Rough figures, taken from calculations and perturbed at random.

Method: approximate r²SCAN (VASP, relaxed); property: shift of the electron barrier; structure: substitutional C on Ge site 1 (3 Ni and 2 Ge neighbors) in the film of the amorphous Ni0.50Ge0.50/Ge contact (sample 3); value: 0.04 eV.
For B in a void of the film (site 1, with 2 Ti and 4 Si as neighbours) at a contact of amorphous Ti0.50Si0.50 on Si, wide sample 8, approximate HSE06+SOC gives the shift of the electron barrier as about 0.08 eV.
For substitutional Se on Si site 11 (7 Ti and 2 Si neighbors) in the film of the amorphous Ti0.50Si0.50/Si contact (sample 28), approximate r²SCAN (VASP, relaxed) gives the shift of the electron barrier as 0.11 eV.
The approximate r²SCAN (VASP, relaxed) functional places the shift of the electron barrier for the tin dopant replacing silicon at site 1 of plane 1, next to 3 Ti, 2 Ge and 1 Si atoms, at the interface between Si0.5Ge0.5 and amorphous Ti0.62(Si,Ge)0.38 (sample 3) at about -0.04 eV.
For reference, the approximate HSE06+SOC shift of the electron barrier for B in a void on the film side of the a-Ti0.50Si0.50/Si interface (sample 4, site 2, coordinated by 1 Ti and 2 Si) is about 0.32 eV.
The approximate r²SCAN (VASP, unrelaxed) functional places the shift of the electron barrier for Se substituted for Ge in an amorphous Ti0.50(Si,Ge)0.50 contact layer on Si0.5Ge0.5 (wide sample 3, site 1, 5 Ti and 1 Ge neighbors) at -0.06 eV.
For wide model 1 of the a-Ti0.50Si0.50/Si interface with Sb_Si in plane 5 (site 8, 4 Si in the first shell), the shift of the electron barrier at the approximate r²SCAN (VASP, relaxed) level of theory is about -0.2 eV.
When the Sb-for-Si substitution at plane 3, site 4 (4-fold coordinated by Si) in a-Mo0.33Si0.67-on-Si contact sample 2 is treated with approximate HSE06+SOC, the shift of the electron barrier is -0.7 eV.
Approximate r²SCAN (Ansatz, unrelaxed) predicts the shift of the electron barrier for the As-for-Ge substitution at plane 2, site 2 (4-fold coordinated by Ge) in a-Ti0.50Ge0.50-on-Ge contact sample 1 to be about -0.34 eV.
In the case of the C_Si defect coordinated to 2 Ge and 2 Si at site 1 in plane 3 of Si0.5Ge0.5/a-Ti0.62(Si,Ge)0.38 junction sample 1, the shift of the electron barrier from approximate HSE06+SOC is 0.0 eV.
The approximate HSE06+SOC shift of the electron barrier for Sb for Ge in plane 4 (site 3, with 2 Ge and 2 Si as neighbours) at a contact of amorphous Ti0.50(Si,Ge)0.50 on Si0.5Ge0.5, sample 22 is -0.64 eV.
